## Nb2OsV3 (No. 166)
ML-DFT-r2SCAN results
free-carrier plasma frequency: 3.96 eV

## Ca8Ni2Re3Si3W6 (No. 131)
ML-DFT-r2SCAN results
formation energy per atom: -0.15 eV per atom